orthorhombic AsBa2ScTe2 in Pnma, #62 was studied in ML-r2SCAN+rVV10, where its formation enthalpy equals -1.75 eV atom⁻¹.
Within ML-r²SCAN, hexagonal Ca4O9Ta2 in P63/m, #176 is found to have a static dielectric constant ε0 of 13.6.
trigonal Br6CrKV in P-31c, #163 was studied in ML-r2SCAN+U+rVV10, where its electron effective mass m* equals 9.5 m₀.
Within ML-r²SCAN, the (001) facet of monoclinic Ba8InPd2Pt in P2/m, #10 is found to have a surface formation energy of 0.35 J/m².
Within ML-r2SCAN with HSE06's shift, amorphous Zn43Ge25Fe21Zr11 oxide (remark: a learned potential made the glass; this method failed a lab check) is found to have an estimated E_Tauc of 3.81 eV.
Copper replacing bismuth (CuBi) in monoclinic Bi14O24S in Cm, #8 was studied in an ML model of the study of a defect (r2SCAN, against HSE06's band edges) (remark: further charges may be stable), where its defect formation energy for a midgap Fermi level, minimized over the allowed atomic chemical potentials equals 0.89 eV.
Within ML-r2SCAN+rVV10, amorphous As56Ge15Se29 (remark: a learned potential made the glass) is found to have an E-modulus of 24.3 GPa.
Within ML-r²SCAN, orthorhombic Ba2O27Sb6SrTa6 in Immm, #71 is found to have an electron effective mass m* of 0.85 m₀.
triclinic Cl31RbRe8Se8Te8 in P1, #1 was studied in ML-HSE06+D3, where its estimated E_gap equals 2.14 eV.
Na3Mn2TeCl12 in C2/c was studied in ML-r2SCAN+rVV10, where its effective mass of a hole (m*h) equals 9.4 m₀.
An isolated Zn solute atom in hexagonal Sc in P63/mmc, #194 was studied in ML-r²SCAN, where its enthalpy of dissolution of the solute from its elemental form equals -0.42 eV.
Within ML-r2SCAN+rVV10, Cu(111) on NaTaO3(120) (orthorhombic perovskite structure) (remark: this method failed a lab check) is found to have a work of separation of 0.65 J/m².